Estimates, from a fitted model

# ML-estimated band gap [electron volts]
W₁.₉₆Sb₀.₀₄CCl₈ is 1.84
Ni₃MgRb₆Se₇ is 1.31
Na₀.₇₅Li₀.₂₅BiTe₂ is 0.25
orthorhombic Ba₃Sn₀.₉₃Bi₂.₀₇Se₈ (Pnma) is 0.77
TmAs2BiO8 is 3.72
Sb₂Se₂.₃₃S₀.₆₇ is 1.21
Sc₂C₀.₉₅Se₀.₀₅O₄ is 4.34
WRu₂O₆ is 0.70
Yb₀.₈Y₀.₂F₃ is 5.15
rhombohedral TlAl₆Te₈ (R3̄) is 1.82
ErSbW2O9 is 3.38
Al₄.₇Ga₀.₃C₃N is 2.27
PdSi0.85Sn0.15Se3 is 1.54
O₃Cu₀.₆₃Pd₀.₃₇N₀.₉₂ is 2.51
Sn₃GaRbS₈ is 2.47
Cd₂BaC₂S₆F₂ is 3.40